These calculated values have been blurred a little, so none is exact

- c-Si, complex formed by a boron substitutional and an interstitial fluorine atom: approximate HSE pair binding energy (positive = bound) for Fermi energy at the valence band edge 0.85 eV
- HfO2 in Pca21, N on O's site next to Y on Hf's site: approximate HSE pair binding energy (positive = bound) for (N_{O}-Y_{Hf})^1+ formed from N_{O}^2+ + Y_{Hf}^1- 0.27 eV